Machine-learning estimates, not calculations

Calculations on silicon-site nitrogen next to silicon-site arsenic (N_Si–As_Si) in 4H-SiC with ML-predicted HSE06 yield an E_b for As_Si• + N_Si′ ⇌ (As_Si–N_Si)× (energy released on pairing) of 0.89 eV. Calculations on oxygen-site sulfur next to hafnium-site molybdenum (S_O–Mo_Hf) in monoclinic HfO2 [P2_1/c, monoclinic] with ML-HSE06 yield an E_b for Mo_Hf′′′ + S_O× ⇌ (Mo_Hf–S_O)′′′ (energy released on pairing) of 1.28 eV.